ML estimates for possibly hypothetical materials (not first-principles results)

Calculations on La3BiSb2 in Immm with ML-r2SCAN+rVV10 yield a reflectance (dip in reflectance) of 35.3 %.
Calculations on Y2Pd2Ga in Immm with ML-r2SCAN yield a reflectance (dip in reflectance) of 32.8 %.
Calculations on K2NaAu4 in R-3m with ML-r2SCAN+rVV10 yield a reflectance (dip in reflectance) of 31.0 %.
With ML-r2SCAN, we obtain for CoSbSe2 in R-3m a reflectance (dip in reflectance) of 49.9 %.
Calculations on MnTi2 in I41/amd with ML-r2SCAN yield a reflectance (dip in reflectance) of 50.4 %.
With ML-r2SCAN, we obtain for TaVFe3S8 in P21/m a reflectance (dip in reflectance) of 31.7 %.
Calculations on BaTl2SiPd15 in P2_1/m with ML-r2SCAN yield a reflectance (dip in reflectance) of 52.6 %.
Calculations on Y6Mg3GaCu4Si6 in P-3m1 with ML-r2SCAN yield a reflectance (dip in reflectance) of 41.1 %.
Calculations on La5YTe4 in I4/mmm with ML-r2SCAN+rVV10 yield a reflectance (dip in reflectance) of 20.1 %.
With ML-r2SCAN, we obtain for InSnGe3 in Pbam a reflectance (dip in reflectance) of 56.8 %.
Calculations on Ba3PbO in Pm-3m with ML-r2SCAN+rVV10 yield a reflectance (dip in reflectance) of 31.7 %.
Calculations on Mn2Cr2GaFe in P6/mmm with ML-r2SCAN yield a reflectance (dip in reflectance) of 47.9 %.
With ML-r2SCAN, we obtain for Ca2Ni4ZnSn3 in P-4m2 a reflectance (dip in reflectance) of 40.9 %.
Calculations on CuSiSb2 in R-3 with ML-r2SCAN yield a reflectance (dip in reflectance) of 34.3 %.
With ML-r2SCAN, we obtain for Nb2Ag12Pd3W4 in Aem2 a reflectance (dip in reflectance) of 53.0 %.
Calculations on TiPd6Sn in P4/mmm with ML-r2SCAN yield a reflectance (dip in reflectance) of 61.2 %.
With ML-r2SCAN+rVV10, we obtain for CaY2Ni2 in P4/mbm a reflectance (dip in reflectance) of 51.9 %.
Calculations on Sc5Ta5Cr2C8 in R-3m with ML-r2SCAN yield a reflectance (dip in reflectance) of 40.2 %.
With ML-r2SCAN, we obtain for NiPd3As2 in Ibam a reflectance (dip in reflectance) of 43.9 %.
With ML-r2SCAN, we obtain for Ca5Ni4 in C2/m a reflectance (dip in reflectance) of 48.4 %.
With ML-r2SCAN, we obtain for MnPt2Cu in P4/mmm a reflectance (dip in reflectance) of 55.5 %.
With ML-r2SCAN, we obtain for ZnIn3 in R-3m a reflectance (dip in reflectance) of 81.0 %.
Calculations on YSn4Ga2 in Cmmm with ML-r2SCAN yield a reflectance (dip in reflectance) of 68.5 %.
With ML-r2SCAN, we obtain for Nb2GeC in P6_3/mmc a reflectance (dip in reflectance) of 46.3 %.